Estimates, from a fitted model

# ML-estimated heat conductivity [W/(m K)]; ML-estimated bulk modulus B [GPa]; ML-estimated highest phonon frequency [cm⁻¹]; ML-estimated Debye temperature [K]
silver hydride: 3.5 55 1050 230
Pnma Ca1.6Ba0.4Si: 1.4 37.0 260 310
TbMg$_2$Sb$_2$: 3.3 46.2 248 260
CdFe$_2$SiAs$_4$: 3.7 81 409 280
Li$_2$Ti$_{0.2}$Zr$_{0.8}$O$_3$ (#15): 2.5 104 713 610
CsSnO$_2$F: 3.0 54 700 290
PdSiS$_3$: 8 26.2 606 230
Ba$_{0.58}$Sr$_{0.42}$ZrO$_3$: 3.5 151 756 530